Estimated by a model fitted to DFT

zinc-blende InP, single Li atom replacing In and substitutional Ag on the In site side by side | estimated HSE06 | binding energy associated with Ag_In(0) + Li_In(-1) → Ag_In–Li_In(-1): 0.56 eV